ML estimates for known or invented materials

1. double-layer AgIO3: ML-r2SCAN+rVV10 (remark: this method failed a lab check) work of adhesion (W_ad) 0.739 J/m2
2. double-layer NbH3: ML-r2SCAN+rVV10 (remark: this method failed a lab check) work of adhesion (W_ad) 0.436 J/m2
3. bilayer AgSe2Br: ML-r2SCAN+rVV10 (remark: this method failed a lab check) work of adhesion (W_ad) 0.287 J/m2
4. bilayer V2PSe2: ML-r2SCAN+rVV10 (remark: this method failed a lab check) work of adhesion (W_ad) 0.372 J/m2